A N vacancy in VZn2N3 (space group No. 36) was studied in ML-r²SCAN with HSE06 band edges (remark: further charges may be stable), where its (1-/0) CTL above the VBM equals 2.2 eV. AgTa0.75Nb0.25O3/Sr0.5Ca0.5SnO3 grown on BiScO3(001) was studied in an ML model of a dielectric-dependent hybrid + SOC (remark: this method failed a lab check), where its hole barrier from AgTa0.75Nb0.25O3 into Sr0.5Ca0.5SnO3 equals 1.3 eV.